Machine-learning estimates, not calculations

According to surrogate r2SCAN+rVV10, a hexagonal Co(0001)/TiAl3(001) junction has a work of separation per unit area of 4.17 J/m^2.
At the surrogate r2SCAN+rVV10 level, a CoGa3(111)/WB2(0001) junction shows a work of separation per unit area of 4.12 J/m^2.
At the surrogate r2SCAN+rVV10 level, an Ir(110)/Ag(110) junction shows a work of separation per unit area of 3.18 J/m^2.
According to surrogate r2SCAN+rVV10, NiAl(110) on SrHfO3(001) (orthorhombic perovskite structure) (remark: this method failed a lab check: a work of adhesion's change between two substrates) has an interface separation energy of 1.45 J/m^2.
According to surrogate r2SCAN+rVV10, an AuSn(0001)/LiTl(111) junction has a work of separation per unit area of 2.08 J/m^2.
According to surrogate r2SCAN+rVV10, an Ag(110)/Ta4N5(100) junction has a work of separation per unit area of 1.65 J/m^2.
At the surrogate r2SCAN+rVV10 level, a Cr3C2(001)/Nb2O5(100) junction (remark: this method failed a lab check: work of separation) shows a work of separation per unit area of 2.7 J/m^2.
At the surrogate r2SCAN+rVV10 level, a ZnSiN2(100)/CaZn2As2(10-11) junction shows a work of separation per unit area of 1.1 J/m^2.
At the surrogate r2SCAN+rVV10 level, a BaS3(101)/TlErS2(0001) junction shows a work of separation per unit area of 0.4 J/m^2.
According to surrogate r2SCAN+rVV10, a Nb2AlC(0001)/LaCuO2(11-20) junction (remark: this method failed a lab check: work of separation) has a work of separation per unit area of 1.81 J/m^2.
At the surrogate r2SCAN+rVV10 level, CaMoO4(001) with a Be(0001) overlayer (remark: this method failed a lab check: a work of adhesion's change between two substrates) shows an interface separation energy of 0.51 J/m^2.
At the surrogate r2SCAN+rVV10 level, Pm-3m YMg(100) on P63/mmc CuS(0001) shows a work of separation per unit area of 4.66 J/m^2.